The numbers that follow are not calculations or measurements: all are machine-learned estimates of what the specified method would give. Some random noise has been added.

The ML-estimated DFT (r2SCAN) number for the interfacial segregation energy of substitutional zinc at the interface that Si(100) forms with Mg (remark: an idealized interface) is about -2.52 eV.
The ML-estimated DFT (r2SCAN) functional places the solute segregation energy (energy with the dopant at its preferred interface site less that with it in the semiconductor) for the Mo3Si/Ge(100) heterointerface hosting one tungsten atom in an interstitial position (remark: an idealized interface) at -3.33 eV.
Checked the ML-estimated DFT (r2SCAN) segregation energy (energy change on moving the dopant from inside the semiconductor to its most stable interface site) for one titanium atom in an interstitial position at the interface that Ge(111) forms with Mo3Ge (A15) (remark: an idealized interface) and got about -2.5 eV.
Result for interstitial scandium at the interface of NiSi (MnP type) on Ge(110) (remark: an idealized interface), ML-estimated DFT (r2SCAN) level, interface segregation energy (referenced to the dopant inside the semiconductor, negative if the best interface site attracts it): -2.70 eV.
The energy of segregation (dopant at the optimal interface site minus dopant in the semiconductor) obtained with ML-estimated DFT (r2SCAN) for one nitrogen atom in place of a host Si atom at the plane of contact between EuSi2 and Si(100) (remark: an idealized interface) is -4.3 eV.
The entry for fluorine at an interstitial site at the plane of contact between Hf and Si(110) (remark: an idealized interface) records the ML-estimated DFT (r2SCAN) interfacial segregation energy (energy at the preferred interface site, taking the semiconductor interior as zero) as about -2.1 eV.
Property: interfacial segregation energy; system: interstitial fluorine located at the SiGe(110)/W boundary (remark: an idealized interface); ML-estimated DFT (r2SCAN) value: -0.9 eV.
The table lists the ML-estimated DFT (r2SCAN) dopant segregation energy for the Sc_i defect at the junction of TaMoN and SiGe(110) (remark: an idealized interface) as -2.9 eV.
Within the ML-estimated DFT (r2SCAN) approximation, the bulk-to-interface transfer energy (dopant energy at the best interface site minus that in the semiconductor) for Hf3Rh5 on Ge(100) with gallium substituting for Ge at the interface (remark: an idealized interface) takes the value about -0.7 eV.
Density functional theory with ML-estimated DFT (r2SCAN) puts the bulk-to-interface transfer energy (dopant energy at the best interface site minus that in the semiconductor) for substitutional nitrogen on the Ge site at the interface of Pt3Si on Ge(100) (remark: an idealized interface) at about -1.12 eV.
Method: ML-estimated DFT (r2SCAN); property: dopant segregation energy (best interface site relative to the semiconductor interior, negative if the interface is preferred); structure: zinc on the Ge sublattice where Sc meets Ge(111) (remark: an idealized interface); value: -0.4 eV.
The ML-estimated DFT (r2SCAN) functional places the interfacial dopant segregation energy for cobalt at an interstitial site located at the Ge(100)/a-AlLaO3 boundary (remark: an idealized interface; a learned potential made the glass) at -0.3 eV.
